Estimated by a model fitted to DFT

ML-HSE06 predicts that C(Hf)-F(i) in monoclinic HfO2 [P2_1/c] has an E_bind (EF at midgap, > 0 is attractive) of 1.11 eV.
ML-estimated HSE06 predicts that Cl(i)-O(i) in bixbyite In2O3 (remark: shallow levels aren't counted) has a (+2/+1) double donor level above the valence band of 0.56 eV.